CoHf₃Ge₃ in C2/m, (111) face / ML-r²SCAN / E_ads(N) from r2SCAN -1.97 eV
BaF2 in Pa-3 / ML-HSE06 / high-frequency dielectric constant 2.31
Ga₂CaGeO₆ in C2/c / ML-r²SCAN / hole mass 3.3 m_0
Cu₃Mn in P3m1 / ML-r²SCAN / predicted bandgap 0.00 eV